Neural-network predictions for known or invented materials:

RuAlTaO6 (P42nm) by ML-r2SCAN => magnitude of the hydrostatic piezoelectric strain constant 0.93 pC/N